These calculated values have been blurred a little, so none is exact

4H-silicon carbide, S_C-Si_C associate / approximate HSE06 hybrid DFT / E(+2/+1) - E_VBM: 2.35 eV
2H-tungsten diselenide (space group P6_3/mmc), Nb_W-V_W associate / approximate HSE06 hybrid DFT / binding energy of the complex for Fermi energy at mid-gap (energy released on pairing): 0.19 eV
quartz (silica) (space group P3_221), Ge_Si-V_Si associate / approximate HSE06 hybrid DFT (remark: a lower state of Ge_Si–v_Si(+1) may be missing; Ge_Si–v_Si can rearrange into a lower defect) / binding energy of the complex for (Ge_Si–V_Si)^+1 from Ge_Si^0 + V_Si^0 + h⁺ (energy released on pairing): 1.87 eV
HfZrO4 (space group Pc), Si on Hf's site next to a vacancy of Zr, an ordered alloy / approximate HSE06 hybrid DFT (remark: Si_Hf–v_Zr(0) can rearrange into a lower defect; the host may rearrange around Si_Hf–v_Zr(0); the host may rearrange around Si_Hf–v_Zr(-1); Si_Hf–v_Zr can rearrange into a lower defect) / E(0/-1) - E_VBM: 1.64 eV
monoclinic zirconium dioxide, S_i diffusion, +2 charge state / approximate HSE06 hybrid DFT / migration barrier in the (1 0 0) plane: 2.09 eV
GaSb (space group F-43m), Ca migration by the interstitial mechanism, zinc-blende, charge +2 / approximate HSE06 hybrid DFT / ΔEm for 3D migration: 1.36 eV
aluminum nitride, Ge_Al-V_Al associate / approximate HSE06 hybrid DFT (remark: v_Al can rearrange into a lower defect) / binding energy of the complex for Fermi energy at the valence band edge (energy released on pairing): -0.45 eV
bixbyite yttria, La_i diffusion, +3 charge state / approximate r2SCAN meta-GGA / ΔEm for 3D migration: 1.78 eV
cubic scandia, V_Sc-H_i associate / approximate HSE06 hybrid DFT / binding energy of the complex for neutral defects (energy released on pairing): 4.88 eV
2H-molybdenum disulphide, C_S-Nb_Mo associate / approximate HSE06 hybrid DFT / binding energy of the complex for (C_S–Nb_Mo)^-2 from C_S^-1 + Nb_Mo^-1 (energy released on pairing): -0.73 eV
β-silicon nitride, C_N-P_Si associate / approximate HSE06 hybrid DFT / binding energy of the complex for (C_N–P_Si)^+2 from C_N^+1 + P_Si^+1 (energy released on pairing): -0.63 eV
zinc-blende GaP (space group F-43m), Si on Ga's site next to interstitial H / approximate HSE06 hybrid DFT / binding energy of the complex for (Si_Ga–H_i)^+2 from Si_Ga^+1 + H_i^+1 (energy released on pairing): -0.7 eV
wurtzite GaN (space group P63mc), C on Ga's site next to Sc on Ga's site / approximate HSE06 hybrid DFT / binding energy of the complex for (C_Ga–Sc_Ga)^0 from C_Ga^+1 + Sc_Ga^0 + e⁻ (energy released on pairing): 0.7 eV
monoclinic hafnia (space group P2_1/c), Al_Hf-V_O associate / approximate HSE06 hybrid DFT (remark: at or just beyond a band edge in HSE06) / E(-2/-3) - E_VBM: 6.08 eV
zinc blende SiGe, Ga_Si-P_Ge associate, chemically ordered alloy / approximate HSE06 hybrid DFT / binding energy of the complex for neutral defects (energy released on pairing): 1.98 eV
silicon, Sb_Si-H_i associate / approximate HSE06 hybrid DFT / E(+2/0) - E_VBM: -0.4 eV
orthorhombic yttrium fluoride, Zn_i diffusion, +2 charge state / approximate r2SCAN meta-GGA / barrier to migration in the [0 1 0] direction: 1.2 eV
zircon-type hafnium silicate, Ti_i diffusion, +2 charge state, unpaired electrons: 2 / approximate r2SCAN meta-GGA / barrier to migration in the [0 0 1] direction: 0.3 eV
rhombohedral yttrium oxyfluoride, Pd_i diffusion, +2 charge state / approximate HSE06 hybrid DFT (remark: In r2SCAN the search met a form with two or more host atoms on other elements' sites, 2.6 eV under the path's top; The r2SCAN search in 96 sites also met a path whose top is at only about 2.2 eV) / migration barrier in the (0 0 1) plane: 2.97 eV
beta-gallium(III) oxide, V_Ga-H_i associate / approximate HSE06 hybrid DFT (remark: v_Ga–H_i can rearrange into a lower defect) / E(-1/-2) - E_VBM: 1.95 eV
La2O3 (space group P-3m1), Ti migration by the interstitial mechanism, hexagonal, charge +4 / approximate HSE06 hybrid DFT (remark: The lowest form's or the saddle's largest moves, in the smaller cell and then in HSE06, add up to over 0.8 Å, so HSE06's value is less sure) / migration barrier in the (0 0 1) plane: 1.2 eV
disilicon dinitride oxide (space group Cmc2_1), Al_Si-C_N associate / approximate HSE06 hybrid DFT / binding energy of the complex for (Al_Si–C_N)^-2 from Al_Si^-1 + C_N^-1 (energy released on pairing): -1.37 eV
alpha-aluminum oxide (space group R-3c), C_O-Cu_i associate / approximate HSE06 hybrid DFT (remark: a level of C_O–Cu_i may be missing) / binding energy of the complex for neutral defects (energy released on pairing): 6.01 eV
titanium nitride, H_i diffusion / approximate r2SCAN meta-GGA / ΔEm for 3D migration: 0.01 eV